Estimated by a model fitted to DFT

ML-DFT-HSE06 run on polar orthorhombic HfO2 (#29), As on the Hf site adjacent to As on the Hf site finished: binding energy (positive if they attract) (As_Hf(-3) + As_Hf(-1) → As_Hf–As_Hf(-4)) = 0.38 eV